Machine-learning estimates for materials that may not exist (not simulated directly):

Calculations on the NiSb2(110)/GaP(110) interface with ML-r2SCAN+rVV10 with HSE06 band edges (remark: this method failed a lab check) yield an electron barrier height of 1.37 eV. Calculations on the Nb(110)/InGaZnO4(11-20) interface with ML-r2SCAN+rVV10 with HSE06 band edges (remark: this method failed a lab check) yield an electron barrier height of -0.18 eV. Calculations on the HfRu(111)/Sr3Ti2O7(001) interface with ML-r2SCAN+rVV10 with HSE06 band edges (remark: this method failed a lab check) yield an electron barrier height of 0.08 eV. Calculations on Fm-3m Cu(111) on P-3m1 Pd3P2S8(0001) with ML-r2SCAN+rVV10 with HSE06 band edges (remark: this method failed a lab check) yield an electron barrier height of 0.57 eV. Calculations on the PdTe2(0001)/GeS2(001) interface with ML-r2SCAN+rVV10 with HSE06 band edges (remark: this method failed a lab check) yield an electron barrier height of 1.07 eV. With ML-r2SCAN+rVV10 with HSE06 band edges, we obtain for the ZrRu(100)/FeP2(010) interface (remark: this method failed a lab check) an electron barrier height of 0.36 eV. With ML-r2SCAN+rVV10 with HSE06 band edges, we obtain for the Pt(100)/NaHF2(01-12) interface (remark: this method failed a lab check) an electron barrier height of 4.43 eV. With ML-r2SCAN+rVV10 with HSE06 band edges, we obtain for the Ti2N(111)/AlGaN2(110) [wurtzite (10-10)] interface, fit 3 (remark: this method failed a lab check) an electron barrier height of 1.54 eV. Calculations on the Sn(100)/LiOH(001) interface with ML-r2SCAN+rVV10 with HSE06 band edges (remark: this method failed a lab check) yield an electron barrier height of 3.78 eV. With ML-r2SCAN+rVV10 with HSE06 band edges, we obtain for the CuS2(100)/CoAl2O4(100) interface (remark: this method failed a lab check) an electron barrier height of 3.00 eV. Calculations on the Ba2Nb5O9(001)/In2Se3(10-10) interface with ML-r2SCAN+rVV10 with HSE06 band edges (remark: this method failed a lab check) yield an electron barrier height of 0.20 eV. With ML-r2SCAN+rVV10 with HSE06 band edges, we obtain for the ThTe(111)/GaF3(11-20) interface (remark: this method failed a lab check) an electron barrier height of 0.56 eV.